ML-r2SCAN+rVV10 predicts that double-layer Nb2PdSe6 (remark: this method failed a lab check) has an ideal work of separation of 0.355 J m⁻².
ML-r2SCAN+rVV10 gives amorphous magnesium indium silicon oxide (Mg0.37In0.35Si0.28O1.455) (remark: a learned potential made the glass) a Young's modulus of 104 GPa.
ML-HSE06 predicts that La_Sr in cubic SrTe (Fm-3m) (remark: further charges may be stable) has a transition level ε(1+/0) measured from the VBM of 2.43 eV.
an ML model of a dielectric-dependent hybrid + spin-orbit coupling predicts that KTa0.75Sb0.25O3/YScO3 on LaSc0.25In0.75O3(001) (remark: this method failed a lab check) has a valence-band edge of KTa0.75Sb0.25O3 above that of YScO3 of -0.15 eV.
ML-r2SCAN with HSE06 band edges gives TiPdGe deposited on GaN(10-10) (remark: this method failed a lab check) an n-type SBH of 0.69 eV.
ML-HSE06 predicts that amorphous tantalum silicon oxide (Ta0.61Si0.39O2.305) (remark: a learned potential made the glass) has an estimated electronic band gap taking tail states into account of 4.93 eV.
ML-r2SCAN on a learned potential's paths gives vacancy-mediated Ta self-diffusion in orthorhombic TaFeB3 (Cmcm) (path: the easiest) a diffusion energy barrier of 4.01 eV.
ML-r²SCAN gives monoclinic Mn13Ta2Nb10O36 (C2/m) an E_f of -2.43 eV atom⁻¹.
ML-r²SCAN gives trigonal BaMg4CdBi2As2 (P3_221) an electronic dielectric constant of 11.7.
ML-r2SCAN+rVV10 predicts that double-layer AgInGe2Se6 (remark: this method failed a lab check) has an ideal work of separation of 0.275 J m⁻².
ML-r²SCAN predicts that ZrMnPt6 (P4/mmm) has an estimated energy gap of 0.00 eV.
ML-r²SCAN gives the orthorhombic Rb2CrSe3(151) surface (Cmcm) a workfunction of 3.91 eV.